These notes report only estimates from a machine-learned model of what the named methods would give, not calculations or measurements. Some random noise has been added.

For a complex of an interstitial tungsten atom and rhenium on a lattice site (Wᵢ–Re_Ge) in diamond-cubic Ge, the ML-estimated DFT-HSE06 E_bind (neutral defects, > 0 is attractive) is 2.3 eV.
The ML-estimated DFT-r2SCAN data give the relaxed work of separation (impurity left on the energetically preferred surface) for an interface holding 9.2e14 O atoms per square centimetre between W(110) and V-terminated V$_{3}$Si(001) (remark: not checked against measurements) as about 2.12 J/m².
The ML-estimated DFT-HSE06 number for the binding energy (neutral pair from neutral constituents, positive = bound) of interstitial C next to interstitial Zn in 2H-WS2 (P63/mmc) is about 1.39 eV.
For Sn(100)/B-terminated ScB$_{2}$(0001) with O at 9.9 atoms per nm² between film and substrate (remark: not checked against measurements), the ML-estimated DFT-r2SCAN interfacial work of separation is about 0.5 J/m².
The value we adopt for the ML-estimated DFT-HSE06 binding energy Eb for neutral pair from neutral constituents (isolated defects minus complex) of a nearest-neighbor Al_i–Ni_Si pair in diamond cubic silicon (No. 227) is 2.59 eV.
The table lists the ML-estimated DFT-HSE06 complex binding energy (positive if bound) for neutral pair from neutral constituents for a defect pair of a H interstitial and a Ta interstitial in AlAs as about 2.1 eV.
In this work, the complex binding energy (positive = bound) for neutral defects for the complex formed by Mn at the Ge position and Sb at the Si position in zinc-blende SiGe (modeled as an ordered alloy) at the ML-estimated DFT-HSE06 level is 1.6 eV.
Evaluating the solute segregation energy (energy with the dopant at its preferred interface site less that with it in the semiconductor) for Mg substituting for Si at the Si(111) face beneath a layer of Er$_{5}$Si$_{3}$ (remark: an idealized interface) with ML-estimated DFT-r2SCAN gives -2.51 eV.
The ML-estimated DFT-HSE06 prediction for the binding energy (neutral defects, positive = bound) of interstitial W next to interstitial Fe in cubic yttrium oxide is 1.46 eV.
The ML-estimated DFT-HSE06 E_bind for neutral pair from neutral constituents (energy cost of separating the pair) for Hf on Si's site next to interstitial Hf in diamond cubic Si (Fd-3m) is 1.3 eV.
The relaxed adhesion energy (work per area to split the interface, minimized over which surface keeps the impurity) that ML-estimated DFT-r2SCAN assigns to Tl(0001) in contact with LiTaO$_{3}$(10-10) across an interface containing Cl at 2.8 atoms per nm² (remark: not checked against measurements) is 0.4 J/m².
The ML-estimated r2SCAN+rVV10 functional places the work of separation after relaxation for an overlayer of Sn(100) on MoO$_{2}$(010) with 1.2e15 Cl atoms per square centimetre at the buried interface (remark: this method has passed no lab check, and failed one on pairs that react) at 0.90 J/m².
In ML-estimated DFT-HSE06, the E$_{b}$ (neutral pair from neutral constituents, positive means attraction) associated with C on O's site next to Ru on Zr's site in monoclinic ZrO2 (P21/c) is 3.07 eV.
Checked the ML-estimated DFT-r2SCAN interface segregation energy (lowest-energy interface site minus semiconductor bulk site) for the Pd$_{2}$Ge/SiGe(100) interface with an extra vanadium atom between lattice sites (remark: an idealized interface) and got -1.5 eV.
At the ML-estimated DFT-r2SCAN level, the segregation energy (final minus initial energy as the dopant leaves the semiconductor interior for the best interface site) for the Lu/Si(111) interface with an interstitial Cu atom (remark: an idealized interface) is -1.9 eV.
